Neural-network predictions:

compound & symmetry & case & functional & remark & result \\
\hline
Y3Zn & P4/mbm & (101) surface & ML-r2SCAN meta-GGA & - & work function 3.16 eV \\
tetragonal ZnP₂N₄ & I4̄2d, tetragonal & - & ML-r2SCAN meta-GGA & - & bulk modulus 205 GPa \\
amorphous Mg₅₈Te₄₂ & - & - & ML-r2SCAN+rVV10 & a learned potential made the glass & density 3.83 g/cm³ \\
lanthanum lutetium oxide–lead metastannate heterointerface, pseudomorphic on La₀.₅Bi₀.₅In₀.₅Y₀.₅O₃(001) & - & - & an ML model of a dielectric-dependent hybrid+SOC & this method failed a lab check & hole barrier from the first layer into the second -0.13 eV \\